- Al₃Pb–HfO₂ interface: ML-DFT (r2SCAN) (remark: a learned potential made the glass) unrelaxed work of separation 1.5 J/m2